Estimates, from a fitted model

ML-estimated C11 [gigapascals]:
Co1 Gd1 O1 P1 = 223
CsYF4 = 78
Eu-Mn compound EuMn2 = 85
MnGe2 (manganese germanide) = 170
Ge1 P3 Se14 Yb3 = 55
GdAl8Cr4 (I4/mmm) = 215
Cd1.4Ag2.6 = 112
Nd-La compound Nd0.9La0.1 = 53